GaAgCa$_3$ (Cmcm) / ML-DFT (r2SCAN) / predicted electronic band gap 0.0 eV
rhombohedral YOF(0001)/tetragonal AgInS$_2$(110) interface / ML-r2SCAN+rVV10 with HSE06 band edges / valence-band edge of YOF above that of AgInS$_2$ -2.0 eV
Eu on H-terminated diamond(111) / ML-DFT (r2SCAN) / specific interface energy γ$_i$ -0.5 J m⁻²
ScAlN$_2$(10-14) slab (R-3m) / ML-DFT (r2SCAN) / IP 4.0 eV